Estimates, from a fitted model

Columns: ML-estimated Debye characteristic temperature [K]; ML-estimated Young's modulus [GPa]; ML-estimated polycrystalline shear modulus [GPa]; ML-estimated energy of formation [eV atom⁻¹]; ML-estimated average volume per atom [Å³]
In0.54Ga8.46Ni13 = 365 166 61 -0.38 12.45
Ir0.92O0.08 = 378 477 195 -0.02 13.92
cubic TlCaCo4 (space group F-43m) = 267 103 38.3 -0.02 15.37
Ni0.85Ti0.15 = 450 234 85 -0.28 11.49
K9In4Cu3As9 = 203 34.4 13.7 -0.49 29.1
AlFe2C = 553 243 96 -0.17 10.54
Co0.95Pt0.05 = 428 213 81 -0.01 11.37
YbNi2Se (space group Fm-3m) = 241 114 43.5 -0.9 15.79
Nb0.68Ta0.12CoBi = 262 139 53 -0.10 19.18
NaGe0.48Si5.52 = 477 112 45.2 -0.05 19.66
Hg3Bi4Pd3 (space group I-43d) = 155 62 21.3 -0.22 22.7
Mg2Co12Se7 = 294 114 42.7 -0.35 14.77
TiNi2 = 440 225 82 -0.37 12.41
Zr3Sb = 213 127 47.6 -0.63 22.4
Li4Pt5O12 = 357 141 56 -1.2 10.54
TlH2C = 164 26.0 10.2 0.18 14.28